Approximate values: calculated results with some random noise added.

In approximate r²SCAN+rVV10 with HSE06 band edges, the ΔE_c (Mo0.75W0.25Te2 relative to MoSTe) associated with the W0.25Mo0.75Te2/MoSTe vdW heterojunction is -0.3 eV.
The approximate r²SCAN+rVV10 with HSE06 band edges prediction for the ΔE_c (PtTe2 relative to MoSeTe) of the PtTe2/MoSeTe vdW heterojunction is about -0.11 eV.
We report the approximate r²SCAN+rVV10 with HSE06 band edges ΔE_c (ZnPS3 relative to phosphorene) for the ZnPS3/phosphorene vdW heterojunction as about 1.15 eV.
Property: ΔE_c (PbI2 relative to PtSSe); system: the PbI2/PtSSe vdW heterojunction; approximate r²SCAN+rVV10 with HSE06 band edges value: about -0.70 eV.
Our approximate r²SCAN+rVV10 with HSE06 band edges estimate of the ΔE_c (GeH relative to antimonene) for the GeH/antimonene vdW heterojunction is 0.14 eV.
Turning to the HfS2/GaS vdW heterojunction, the approximate r²SCAN+rVV10 with HSE06 band edges ΔE_c (HfS2 relative to GaS) amounts to -1.05 eV.
For reference, the approximate r²SCAN+rVV10 with HSE06 band edges ΔE_c (WSSe relative to PtSTe) for the WSSe/PtSTe vdW heterojunction is about 0.54 eV.
